Rough figures, taken from calculations and perturbed at random

Cu2O, interstitial Br [-1], cuprite by approximate r2SCAN (remark: The lowest form's or the saddle's largest moves, in the smaller cell and then in HSE06, add up to over 0.8 Å, so HSE06's value is less sure) → hopping barrier for long-range diffusion (in all three dimensions) 0.32 eV
HfSiO4 (I41/amd), fluorine in place of one oxygen atom next to a vacancy on the oxygen site by approximate HSE06 (remark: the host may rearrange around F_O(-1)) → binding energy (positive if they attract) (F_O(-1) + v_O(0) → F_O–v_O(-1)) 0.1 eV
HfZrO4 (Pc), N substituting for O next to a W_Hf substitution, an ordered alloy by approximate HSE06 (remark: some electrons of N_O–W_Hf(-4) may be the host's own; a level of N_O–W_Hf may be missing) → ε(-3/-4) − E_V 4.6 eV
2H-WSe2, complex of P in place of one Se atom and a P atom occupying a Se site by approximate HSE06 (remark: P_Se–P_Se(-2) has its parts in two layers) → energy gain upon P_Se(-1) + P_Se(-1) → P_Se–P_Se(-2) -0.34 eV
hexagonal La2O3, substitutional Hf on the La sublattice by approximate HSE06 → (+1/-1) level measured from the valence band maximum 4.68 eV
rutile TiO2, F_O-Nb_Ti complex by approximate HSE06 (remark: sensitive to the host's soft mode) → +1/0 level relative to the VBM 2.81 eV
h-BN (P63/mmc), nearest-neighbour pair of one O atom in place of a host N atom and the N monovacancy by approximate HSE06 (remark: O_N–v_N can rearrange into a lower defect) → binding energy of the pair in charge state +2 -0.89 eV
wurtzite AlN, Hf on Al's site next to Hf on Al's site by approximate HSE06 → E_B (neutral) 1.44 eV